Properties predicted by machine learning for possibly hypothetical materials:

1. CuZn₂InS₄ in I4̄2m, tetragonal, O_{S}, at the allowed chemical potentials that minimize its formation energy: ML-r2SCAN with HSE06 band edges (remark: further charges may be stable) formation energy with the Fermi level at midgap 0.7 eV